# Estimates from a network trained on simulations for possibly hypothetical materials (not first-principles results)

We ran ML-DFT (r2SCAN) on AuCoIr3Si4V11Zr2 (space group No. 123) and found that its λ × ρ_0 is 22.1 ×10⁻¹⁶ Ω m².
We ran ML-DFT (r2SCAN) on AsB4V9 (space group No. 140) and found that its λ × ρ_0 is 19.7 ×10⁻¹⁶ Ω m².
We ran ML-DFT (r2SCAN) on NiPt2V (space group No. 123) and found that its λ × ρ_0 is 9.5 ×10⁻¹⁶ Ω m².
We ran ML-DFT (r2SCAN) on PtCu3Ga2 (space group P-3m1) and found that its λ × ρ_0 is 10.2 ×10⁻¹⁶ Ω m².
We ran ML-DFT (r2SCAN) on KSc11 (space group No. 191) and found that its λ × ρ_0 is 37.1 ×10⁻¹⁶ Ω m².
We ran ML-DFT (r2SCAN) on Mg2Th7 (space group No. 46) and found that its λ × ρ_0 is 20.2 ×10⁻¹⁶ Ω m².
When Ag2La6NiRu (space group No. 148) is calculated with ML-DFT (r2SCAN), the λ × ρ_0 is 26.3 ×10⁻¹⁶ Ω m².
We ran ML-DFT (r2SCAN) on BaMgPt5Si2 (space group No. 123) and found that its λ × ρ_0 is 21.5 ×10⁻¹⁶ Ω m².